Rough figures, taken from calculations and perturbed at random.

For the binding energy (positive if they attract) (Fermi level at the valence band's top) of the magnesium-fluorine pair (Mg$_\text{Zn}$–F$_\text{i}$) in InGaZnO$_{4}$ (IGZO) (P2/m, ordered alloy) (remark: Mg_Zn–F_i can rearrange into a lower defect; F_i can rearrange into a lower defect), approximate HSE06 yields 0.4 eV.
Q: What is the approximate r2SCAN binding energy (positive if they attract) (v_Ge(-2) + O_i(0) → v_Ge–O_i(-2)) for a vacancy of Ge next to interstitial O in zinc-blende SiGe (F-43m, an ordered alloy) (remark: v_Ge–O_i(-2) can rearrange into a lower defect; the host may rearrange around v_Ge–O_i(-2); v_Ge–O_i can rearrange into a lower defect; v_Ge(-2) can rearrange into a lower defect)? A: 2.36 eV.
Within the approximate HSE06 + SOC approximation, the electron barrier from the first layer into the second for a Si/Ge$_{0.3125}$Si$_{0.6875}$ heterostructure, pseudomorphic on Si$_{0.25}$Ge$_{0.75}$(110) takes the value -0.14 eV.
Entry for F (interstitial) at the boundary between the Si$_{0.5}$Ge$_{0.5}$ layer and the underlying Si(111) (incorporated dose: 1.95x10^14 at/cm2) (remark: the alloy is an ordered stand-in): approximate r2SCAN partition energy (inside Si0.5Ge0.5 less inside Si) = about 0.2 eV.
Modelling Ti migration by the interstitial mechanism in HfO2 (Pca21, polar orthorhombic, charge +2, unpaired electrons: 2) (remark: r2SCAN's barrier changed by +0.40 eV from the smaller supercell to the larger, so it may not be converged in the cell's size; If the spin changes on the way, to 0 unpaired electrons, the barrier in r2SCAN could be as low as 2.57 eV) with approximate r2SCAN, one finds that the upper bound on the migration barrier (in all three dimensions) is 3.51 eV.
The activation energy of diffusion for migration of the Ti$_\text{Co}$–Va$_\text{Co}$ pair in Co (cobalt) (P6$_{3}$/mmc, hcp), according to approximate r2SCAN, is about 2.84 eV.
In this work, the binding energy (positive if they attract) (between neutral defects) for interstitial H next to interstitial H in alpha-Al2O3 (R-3c) at the approximate HSE06 level is about 4.29 eV.
The transition level above valence band (+1/0) for the magnesium-magnesium pair (Mg$_\text{B}$–Mg$_\text{B}$) in h-boron nitride (P6$_{3}$/mmc) (remark: the host may rearrange around Mg_B–Mg_B(+1); Mg_B–Mg_B can rearrange into a lower defect), according to approximate HSE06, is 0.47 eV.
For reference, the approximate HSE06 transition level below conduction band (0/-1) for the lanthanum-tin pair (La$_\text{Hf}$–Sn$_\text{Hf}$) in monoclinic hafnia (P2$_{1}$/c) is 4.51 eV.
Property: segregation energy (from the interior of Ge); system: F (interstitial) at the boundary between the Si$_{0.5}$Ge$_{0.5}$ layer and the underlying Ge(001) (incorporated dose: 1.55x10^14 at/cm2) (remark: the alloy is an ordered stand-in); approximate HSE06 value: about -0.32 eV.
